A fitted model's guesses for real and hypothetical materials

ML-r²SCANh run on cubic Al2InP3 [P2_13, no. 198] finished: optical permittivity ε_opt = 7.89
ML-r2SCAN meta-GGA run on monoclinic Ga2Na2SiS6 [Cc, no. 9] finished: electronic dielectric permittivity εel (r2SCAN meta-GGA) = 4.25
ML-HSE06 hybrid DFT run on monoclinic WAlSrS5 [C2/c, no. 15] finished: optical permittivity ε_opt = 7.95
ML-HSE06, on the structure from r²SCANh run on trigonal NbTiYO6 [P3, no. 143] finished: HSE06 electronic dielectric constant = 4.51
ML-HSE06 hybrid DFT run on monoclinic TiGaScMgO6 [P2/m, no. 10] finished: optical permittivity ε_opt = 3.92
ML-r²SCAN and r²SCAN+rVV10 run on Dy2Cd3Sb2Te7Se2 [Fdd2] finished: optical permittivity ε_opt = 12.6
ML-HSE06 hybrid DFT run on monoclinic GaSO4F [C2/c, no. 15] finished: optical permittivity ε_opt = 2.57
ML-r2SCAN meta-GGA run on tetragonal Sn2BeCaAs4 [I-4, no. 82] finished: optical permittivity ε_opt = 11.7